Under ambient conditions, Cr2GeO4 has an ML-estimated bulk modulus of 81 gigapascals.